Estimated by a model fitted to DFT

Task: estimate the surrogate HSE06 result for a complex of a Ti atom occupying a Hf site and substitutional W on the Hf sublattice in monoclinic HfO2 (remark: shallow levels aren't counted).
Answer: transition level above valence band (-1/-2) 5.08 eV

Q: What does estimated HSE06 give for W on Zr's site next to interstitial Fe in monoclinic ZrO2 (remark: shallow levels aren't counted)?
A: The +1/0 ionization level above the VBM is 3.72 eV.

Q: What does estimated HSE06 give for an empty O lattice site immediately neighbouring a single W atom replacing Ti in rutile TiO2 (remark: shallow levels aren't counted)?
A: The ε(0/-1) above the valence band maximum is 3.28 eV.

Task: estimate the surrogate HSE06 result for a nearest-neighbor pair of Sb in place of one Al atom and substitutional La on the Al sublattice in α-Al2O3 (remark: shallow levels aren't counted).
Answer: transition level above valence band (+3/+2) 0.11 eV

Task: estimate the estimated HSE06 result for Zn substituting for C as a nearest neighbour of the Lu-on-C substitution in 4H-SiC (space group P63mc) (remark: shallow levels aren't counted).
Answer: E(+3/+2) − E_VBM 0.21 eV

Q: What does estimated HSE06 give for K substituting for Mg adjacent to a single Y atom replacing Mg in B1 MgO (remark: shallow levels aren't counted)?
A: The transition level above valence band (+2/+1) is 0.19 eV.

Q: What does ML-HSE06 give for one As atom in place of a host O atom with the C-on-Ti substitution as its nearest neighbour in tetragonal SrTiO3 (space group I4/mcm) (remark: shallow levels aren't counted)?
A: The transition level above valence band (+5/+3) is 1.56 eV.

Q: What does surrogate HSE06 give for a nearest-neighbor pair of an extra, interstitial Na atom and a C atom at an interstitial site in C (space group Fd-3m) (remark: shallow levels aren't counted)?
A: The 0/-1 level, VBM-referenced is 3.5 eV.

Task: estimate the estimated HSE06 result for a vacant silicon site next to a H_i interstitial in alpha-quartz SiO2 (space group P3221) (remark: shallow levels aren't counted).
Answer: thermodynamic charge transition level (+1/0) from the valence band 2.2 eV

Task: estimate the estimated HSE06 result for F occupying one O site with Be at a site normally held by Zr as its nearest neighbour in zircon-type ZrSiO4 (remark: shallow levels aren't counted).
Answer: -1/-3 level relative to the VBM 6.26 eV

Q: What does surrogate HSE06 give for Ag on Si's site next to As on Si's site in Si-I (remark: shallow levels aren't counted)?
A: The thermodynamic 0/-1 level above the valence band is 0.83 eV.

Task: estimate the ML-estimated HSE06 result for the F_As-Nb_Ga complex in zinc-blende GaAs (remark: shallow levels aren't counted).
Answer: transition level above valence band (+2/0) 0.59 eV

Task: estimate the surrogate HSE06 result for the first-neighbour pair formed by In on the Zn sublattice and the Ag_Zn substitutional defect in zinc-blende ZnS (remark: shallow levels aren't counted).
Answer: transition level above valence band (+1/0) 0.26 eV

Task: estimate the ML-HSE06 result for the 1NN complex of the Sr_Hf substitutional defect with Zr at an interstitial site in Hf0.5Zr0.5O2 in hafnia's polar orthorhombic form, with Hf and Zr in alternate (001) planes (remark: shallow levels aren't counted).
Answer: E(-2/-3) − E_VBM 5.25 eV

Task: estimate the surrogate HSE06 result for Se on N's site next to interstitial Cr in β-Si3N4 (remark: shallow levels aren't counted).
Answer: +2/+1 level relative to the VBM 2.53 eV

Q: What does ML-HSE06 give for a nearest-neighbor pair of interstitial Co and a Te_O substitution in hexagonal La2O3 (space group P-3m1) (remark: shallow levels aren't counted)?
A: The ε(+5/+4) − E_V is 1.28 eV.

Q: What does surrogate HSE06 give for a Ga atom occupying an O site next to Ta substituting for Zn in wurtzite ZnO (remark: shallow levels aren't counted)?
A: The ε(+5/+4) − E_V is 0.11 eV.

Task: estimate the surrogate HSE06 result for a nearest-neighbor pair of substitutional As on the O sublattice and Al replacing an Y atom in cubic Y2O3 (remark: shallow levels aren't counted).
Answer: thermodynamic +3/+2 level above the valence band 2.17 eV

Q: What does estimated HSE06 give for a single Hf atom replacing Ga as a nearest neighbour of N substituting for As in CuAu-I ordered InGaAs2 (space group P-4m2) (an ordered alloy) (remark: shallow levels aren't counted)?
A: The ε(0/-1) above the valence band maximum is 0.6 eV.

Q: What does ML-HSE06 give for the Ca_Al-Lu_Al complex in wurtzite AlN (remark: shallow levels aren't counted)?
A: The 0/-1 ionization level above the VBM is 1.1 eV.

Q: What does ML-HSE06 give for the V_O-Li_i complex in quartz-type GeO2 (remark: shallow levels aren't counted)?
A: The +3/+1 ionization level above the VBM is 2.01 eV.

Task: estimate the ML-estimated HSE06 result for a vacant Al site beside Ba substituting for La in rhombohedral LaAlO3 (space group R-3c) (remark: shallow levels aren't counted).
Answer: +1/0 level relative to the VBM 0.66 eV

Task: estimate the ML-predicted HSE06 result for P on N's site next to interstitial H in h-BN (remark: shallow levels aren't counted).
Answer: (+1/-1) level measured from the valence band maximum 3.16 eV

Q: What does estimated HSE06 give for one F atom in an interstitial position directly beside the Be interstitial in bulk 2H-MoS2 (remark: shallow levels aren't counted)?
A: The +1/0 charge-state transition energy above the VBM is 1.3 eV.